| compound | space group | system | functional | remark | result |
|---|---|---|---|---|---|
| MgSiAs₂ | P-4m2 | I interstitial defect (Iᵢ) | an ML model of the study of a defect (r2SCAN, against HSE06's band edges) | further charges may be stable | defect's formation energy in mid-gap, under the growth that favours it 3.62 eV |
| PdSr₆O₈ | Fm-3m | - | ML-r2SCAN | without LO-TO splitting | highest zone-center phonon 476 cm⁻¹ |
| CsPu3O9 | Cmmm | - | ML-r2SCAN | - | bulk modulus 85 GPa |
| amorphous indium-germanium-tellurium (14 at.% In, 54 at.% Ge and 32 at.% Te) | - | - | ML-r2SCAN with HSE06's shift | a learned potential made the glass; this method failed a lab check | predicted Tauc gap 0.30 eV |
| NbFe₃Ra₃Si₂O₁₄ | P321 | - | ML-r2SCAN | without LO-TO splitting | highest zone-center phonon 981 cm⁻¹ |
| SiTeSe | C2/m | - | ML-r2SCAN+rVV10 | - | formation energy -0.25 eV per atom |
| trirutile ZnSb₂O₆(100) on monoclinic Ta₂O₅(110) | - | - | ML-r2SCAN+rVV10 with HSE06 band edges | - | valence offset (film less substrate) -1.22 eV |
| NiGeSi | I4₁/amd | (1 0 5) slab | ML-r2SCAN | - | work function 4.70 eV |
| tetragonal Sr₂ZnN₂(001) on monoclinic CuNbO₃(110) | - | - | ML-r2SCAN+rVV10 with HSE06 band edges | - | valence offset (film less substrate) 1.33 eV |
| U4IrGa12 | Im-3m | - | ML-r2SCAN | - | formation energy -0.47 eV per atom |
| AuTlAlNa₃S₄ | P-1 | (1 1 -2) slab, from the bulk band edges | ML-r2SCAN | - | ionization energy 4.88 eV |
| interface between Cd(0001) and IrO₂(101) (rutile type) | - | - | ML-r2SCAN+rVV10 | this method failed a lab check | work of separation 1.67 J/m² |
| PdSi on AlN(0001) | - | - | ML-r2SCAN with HSE06 band edges | this method failed a lab check | electron barrier 2.72 eV |
| Ir2Si on ZnO(10-10) | - | - | ML-r2SCAN with HSE06 band edges | this method failed a lab check | electron barrier -0.12 eV |
| Al₅Pd₃Cs | P6/mmm | - | ML-r2SCAN | - | formation energy -0.55 eV per atom |
| ZnCO₃ | R-3c | vanadium incorporated on the Zn sublattice, under the most favorable growth conditions for the defect | ML-r2SCAN with HSE06 band edges | further charges may be stable | formation energy with Fermi level in mid gap 0.38 eV |